| Compound | Symmetry | Theory | Bulk modulus [GPa] |
|---|---|---|---|
| La2GeB2O8 | R-3m | ML-DFT-r2SCAN | 172 |